Values estimated by a neural network (not simulated directly):

At the ML-r2SCAN+rVV10 level, nickel diselenide (NiSe₂) in C2/c, no. 15 shows a mean electron mass of 0.4 electron masses. At the ML-r2SCAN+U level, Ba6HfZr8V2O23 in P63/mmc shows a mean electron mass of 1.6 electron masses. At the ML-r2SCAN+U level, RuRhI₃F₃ in P1, no. 1 shows a mean electron mass of 5 electron masses. According to ML-HSE06 with spin-orbit coupling where it matters, over all directions, ZnAlNS in R3m, no. 160 has a mean electron mass of 0.3 electron masses. According to ML-r2SCAN+rVV10, Rb₂CdI₂Cl₂ in P1, no. 1 has a mean electron mass of 0.5 electron masses. According to ML-r2SCAN, without spin-orbit coupling, over all directions, Na₂BiSbO₆ in R3, no. 146 has a mean electron mass of 0.5 electron masses. At the ML-r2SCAN level, Zr₇MoO₁₆ in P1, no. 1 shows a mean electron mass of 10 electron masses. At the ML-r2SCAN+U level, CuAs2O6 in C2/m shows a mean electron mass of 4 electron masses. At the ML-r2SCAN+rVV10 level, Sr8AlB3Sb4Se15S5 in P4/nmm shows a mean electron mass of 0.3 electron masses. At the ML-r2SCAN+rVV10 level, CaB₂S₄ in Cccm, no. 66 shows a mean electron mass of 0.5 electron masses. At the ML-r2SCAN level, BiVTeO₆ in P2₁2₁2, no. 18 shows a mean electron mass of 2.6 electron masses. According to ML-r2SCAN, tristrontium tungstate (Sr₃WO₆) in Fm-3m, no. 225 has a mean electron mass of 1.0 electron masses. At the ML-r2SCAN+U level, Cs₂SnV₂O₇ in P-42₁m, no. 113 shows a mean electron mass of 16 electron masses. According to ML-r2SCAN+U+rVV10, Tl₂CdI₂Cl₂ in Cmmm, no. 65 has a mean electron mass of 0.5 electron masses. According to ML-r2SCAN+rVV10, HfH3N5 in P212121 has a mean electron mass of 2.5 electron masses. At the ML-r2SCAN+rVV10 level, ScGa₂AlO₆ in Pna2₁, no. 33 shows a mean electron mass of 0.4 electron masses. At the ML-r2SCAN+rVV10 level, BaSrP₂SeS₄ in Amm2, no. 38 shows a mean electron mass of 0.5 electron masses. According to ML-r2SCAN+rVV10, BiSc₂O₅ in C2, no. 5 has a mean electron mass of 1.3 electron masses. At the ML-r2SCAN+U level, Ca₆Mn₅TiO₁₈ in P2₁/c, no. 14 shows a mean electron mass of 0.6 electron masses. At the ML-r2SCAN+U level, NiSc2Nd4O10 in P21/c shows a mean electron mass of 5 electron masses. At the ML-r2SCAN+rVV10 level, C₁₁H₁₂NO₅P in P2₁, no. 4 shows a mean electron mass of 6 electron masses. At the ML-r2SCAN+rVV10 level, BaSnSeS in P6₃mc, no. 186 shows a mean electron mass of 0.4 electron masses. At the ML-r2SCAN+rVV10 level, NH₄GeN₇ in P2₁, no. 4 shows a mean electron mass of 3 electron masses. According to ML-r2SCAN+rVV10, Rb₂Tl₃In₁₀Br₁₀Cl₅ in I4/mmm, no. 139 has a mean electron mass of 0.4 electron masses. According to ML-r2SCAN+U, Ca₄Ti₃RuO₁₂ in P-1, no. 2 has a mean electron mass of 1.0 electron masses. At the ML-r2SCAN+rVV10 level, Rb₅Sr₁₄Br₂₅Cl₈ in P-4m2, no. 115 shows a mean electron mass of 0.4 electron masses. According to ML-r2SCAN, MgAlF5 in Immm has a mean electron mass of 0.6 electron masses. At the ML-r2SCAN+rVV10 level, ordered KCaSb₀.₅As₀.₅ in P4mm, no. 99 shows a mean electron mass of 0.3 electron masses. According to ML-r2SCAN+U, Cr₂Ti₂O₇ in Pc, no. 7 has a mean electron mass of 3 electron masses. At the ML-r2SCAN+rVV10 level, Cs2TaSn5I6Cl11 in P-1 shows a mean electron mass of 5 electron masses. According to ML-r2SCAN, Cu₂CoGeSe₄ in I-4, no. 82 has a mean electron mass of 0.8 electron masses. At the ML-r2SCAN level, Sr2La2YF13 in P21/c shows a mean electron mass of 46 electron masses.